These calculated values have been blurred a little, so none is exact

crystal	symmetry	system	method	remark	result
quartz (SiO2)	P3221	F_i interstitial beside a C_Si substitution	approximate HSE06	some electrons of C_Si–F_i(-3) may be the host's own; C_Si–F_i(-3) may not be converged; C_Si–F_i can rearrange into a lower defect	transition level above valence band (-2/-3) 7.39 eV
4H-SiC	-	nearest-neighbour pair of Ge substituting for Si and Be on the Si sublattice	approximate HSE06	-	0/-1 level, VBM-referenced 0.14 eV
wurtzite AlN	P63mc	nearest-neighbor pair of a H_i interstitial and a C_N substitution	approximate HSE06	-	position of the 0/-2 level above the VBM 5.2 eV
monoclinic ZrO2	-	single Al atom replacing Zr adjacent to C substituting for O	approximate HSE06	-	+2/+1 thermodynamic level (from VBM) 3.89 eV
monoclinic HfO2	-	Ba on Hf's site next to Nb on Hf's site	approximate HSE06	-	E(-2/-3) − E_VBM 5.47 eV
sapphire (Al2O3)	-	Ga_Al-Si_Al complex	approximate HSE06	some electrons of Ga_Al–Si_Al(-3) may be the host's own	location of ε(-1/-3) above the valence band edge 7.35 eV
h-BN	-	Be on the B sublattice and one Mg atom in place of a host B atom on neighbouring sites	approximate HSE06	Be_B–Mg_B(0) has rearranged away from the named sites; Be_B–Mg_B(-1) has rearranged away from the named sites	transition level for 0/-1 relative to the VBM 1.36 eV
HfSiO4	I41/amd	La on Hf's site next to Si on Hf's site	approximate HSE06	-	0/-1 ionization level above the VBM 0.9 eV
wurtzite GaN	-	lithium atom occupying a gallium site	approximate HSE06	-	E(+1/0) − E_VBM 0.27 eV
silicon	-	Bi_Si-P_Si complex	approximate HSE06	-	transition level above valence band (+2/+1) 0.53 eV
β-Si3N4	-	Ge on the Si sublattice as a nearest neighbour of Si at a site normally held by N	approximate HSE06	some electrons of Ge_Si–Si_N(-3) may be the host's own; Ge_Si–Si_N can rearrange into a lower defect	position of the -1/-3 level above the VBM 4.98 eV
Ge-I	-	1NN complex of the P_Ge substitutional defect with H at an interstitial site	approximate HSE06	at or just beyond a band edge in HSE06	+2/0 ionization level above the VBM -0.06 eV
ZB InP	-	first-neighbour pair formed by C substituting for P and substitutional Cd on the In site	approximate HSE06	C_P–Cd_In(+2) can rearrange into a lower defect; the host may rearrange around C_P–Cd_In(+2); C_P–Cd_In can rearrange into a lower defect	location of ε(+2/-1) above the valence band edge 0.27 eV
crystalline InGaZnO4, with Ga and Zn ordered in rows	-	N on O's site next to a vacancy of Zn	approximate HSE06	N_O–v_Zn(+2) can rearrange into a lower defect; the host may rearrange around N_O–v_Zn(+2); the host may rearrange around N_O–v_Zn(+1); N_O–v_Zn can rearrange into a lower defect	ε(+2/+1) − E_V 1.72 eV
zinc-blende BAs	-	B vacancy paired with interstitial H at nearest-neighbour distance	approximate HSE06	-	-1/-2 level, VBM-referenced 1.27 eV
HfZrO4	Pc	Ga on Hf's site next to La on Hf's site, an ordered alloy	approximate HSE06	the host may rearrange around Ga_Hf–La_Hf(+1); a lower state of Ga_Hf–La_Hf(+1) may be missing; the host may rearrange around Ga_Hf–La_Hf(0)	+1/0 charge-state transition energy above the VBM 0.08 eV